Estimates, from a fitted model

Columns: ML-estimated static relative permittivity; ML-estimated heat conductivity [W/(m K)]
Sr0.06Ba1.94YNbCe0.018O6.036 43.2, 2.95
TbTiSbO6 19.1, 4.08
VIO 9.2, 4.06
KTaNdAgO5 28.8, 1.34
TlLaSe2 19.8, 1.07
EuBr3 8.0, 1.14
SrTi2(BO4)2 21.7, 2.64
La2Ho2SiBr2O7 12.9, 1.81
GdHfTaO6 25.6, 3.11
Cs2V4Mn4O15 10.5, 1.97
Na2TiSeS6 11.0, 1.03
BiPbSe2Br 59, 0.51
NaMg0.34Sn1.66O4 11.0, 4.49
ZnCrF5 6.7, 2.44
In3AgS5 14.3, 1.72
FeNiO2 12.7, 10.8